Learned estimates of DFT results for known or invented materials (not first-principles results).

With ML-r2SCAN+rVV10 with HSE06 band edges, we obtain for 1L phosphorene supported on IrO2(110) (remark: this method failed a lab check) an E_c − E_F at the interface of 0.3 eV.
With ML-r²SCAN, we obtain for LiCuAl4 [P4/mmm, tetragonal] a bulk resistivity at room temperature of 9 uOhm cm.
With ML-r²SCAN, we obtain for MgSi5 [Cm] a bulk resistivity at room temperature of 40 uOhm cm.
Calculations on AcTaV4IrO15 [P-1, triclinic] with ML-r²SCAN (remark: without LO-TO splitting) yield a highest-frequency Γ mode without LO–TO splitting of 965 cm-1.